Surrogate-model predictions for materials that may not exist (not calculations).

Pd₂VTe₄ (palladium vanadium telluride) (C2/m, no. 12), neutral vanadium vacancy (Vac_V), V-rich regime
functional: ML-PBEsol
formation energy: 1.6 eV